amorphous Te82S18 by ML-HSE06 (remark: a learned potential made the glass) => predicted band gap excluding tail states 1.2 eV